Surrogate-model predictions

- wurtzite GaN [P63mc], complex of Mn at a Ga site and a Zn_Ga substitution: ML-predicted HSE06 (remark: shallow levels aren't counted) ε(+1/0) − E_V 0.86 eV
- polar orthorhombic HfO2, interstitial Co atom and Lu substituting for Hf on neighbouring sites: ML-predicted HSE06 (remark: shallow levels aren't counted) transition level above valence band (0/-1) 4.53 eV
- hafnon (HfSiO4), substitutional Mn on the Hf site next to a single C interstitial: ML-estimated HSE06 (remark: shallow levels aren't counted) position of the 0/-1 level above the VBM 3.86 eV
- wurtzite AlN [P63mc], O atom at an interstitial site beside Ca at an Al site: surrogate HSE06 (remark: shallow levels aren't counted) (-1/-3) level measured from the valence band maximum 3.64 eV
- theta-Al2O3, Mg-on-Al substitution and Mg occupying one Al site side by side: ML-predicted HSE06 (remark: shallow levels aren't counted) position of the +1/0 level above the VBM 0.22 eV
- wurtzite BeO [P63mc], B_Be-Mg_Be complex: ML-estimated HSE06 (remark: shallow levels aren't counted) position of the -3/-4 level above the VBM 8.97 eV
- 4H-SiC [P63mc], Ti on Si's site next to vanadium (V, which isn't a vacancy) on Si's site: estimated DFT-HSE06 (remark: shallow levels aren't counted) charge-state transition level (0/−) referenced to the VBM 1.99 eV
- bixbyite In2O3 [Ia-3], S_O-Na_i complex: ML-predicted HSE06 (remark: shallow levels aren't counted) ε(+5/+3) referenced to the valence band edge 0.51 eV
- c-BN, interstitial C atom adjacent to one Y atom in place of a host B atom: surrogate HSE06 (remark: shallow levels aren't counted) ε(0/-1) − E_V 4.1 eV
- α-quartz SiO2, Lu substituting for Si and a single Re atom replacing Si on neighbouring sites: ML-HSE06 (remark: shallow levels aren't counted) ε(-1/-2) − E_V 7.07 eV
- β-Ga2O3, substitutional C on the Ga site and the Sc-on-Ga substitution side by side: estimated HSE06 (remark: shallow levels aren't counted) transition level above valence band (+2/+1) 0.5 eV
- zinc-blende BAs, K_B-Nb_B pair: surrogate HSE06 (remark: shallow levels aren't counted) thermodynamic charge transition level (+2/+1) from the valence band 0.28 eV
- wurtzite ZnO, 1NN complex of one Ga atom in place of a host O atom with the Zn_i defect: surrogate HSE06 (remark: shallow levels aren't counted) +3/+1 level relative to the VBM 0.7 eV
- diamond cubic Si, Ti on Si's site next to interstitial N: surrogate HSE06 (remark: shallow levels aren't counted) position of the +1/0 level above the VBM 0.54 eV
- monoclinic ZrO2 [P21/c], Sc on Zr's site next to interstitial O: ML-HSE06 (remark: shallow levels aren't counted) +1/0 level relative to the VBM 1.28 eV
- bulk 2H-MoS2, Hf-on-Mo substitution next to one Se atom in place of a host S atom: ML-HSE06 (remark: shallow levels aren't counted) (0/-1) level measured from the valence band maximum 0.19 eV
- 2H-WS2 [P63/mmc], rhenium on the tungsten site beside gallium at a sulfur site: surrogate HSE06 (remark: shallow levels aren't counted) location of ε(+1/0) above the valence band edge 0.23 eV
- germanium, Cl interstitial immediately neighbouring Pt occupying one Ge site: ML-HSE06 (remark: shallow levels aren't counted) (0/-1) level measured from the valence band maximum 0.44 eV
- zinc-blende GaAs, Sr on Ga's site next to Zn on Ga's site: ML-predicted HSE06 (remark: shallow levels aren't counted) ε(+1/0) above the valence band maximum 0.01 eV
- HfZrO4 [Pc], complex of substitutional Ca on the Hf sublattice and interstitial O, an ordered alloy: ML-predicted HSE06 (remark: shallow levels aren't counted) -2/-4 ionization level above the VBM 2.56 eV
- C [Fd-3m], O atom occupying a C site paired with substitutional Te on the C sublattice: surrogate HSE06 (remark: shallow levels aren't counted) ε(-1/-2) above the valence band maximum 5.11 eV
- ZrSiO4 [I41/amd], V_Zr-O_i pair: surrogate HSE06 (remark: shallow levels aren't counted) thermodynamic -3/-4 level above the valence band 2.98 eV
- bixbyite Sc2O3, one In atom in place of a host Sc atom immediately neighbouring the Li interstitial: ML-estimated HSE06 (remark: shallow levels aren't counted) transition level above valence band (+1/-1) 5 eV
- hexagonal GeO2, substitutional Sb on the Ge site with a single Zn atom replacing Ge as its nearest neighbour: ML-HSE06 (remark: shallow levels aren't counted) transition level above valence band (+2/+1) 0.08 eV